Rough figures, taken from calculations and perturbed at random

Formula; Case; Theory; Thermodynamic +2/0 level above the valence band [eV]
monoclinic HfO2; Ti_Hf substitutional defect with S on the O sublattice as its nearest neighbour; approximate HSE06; 2.2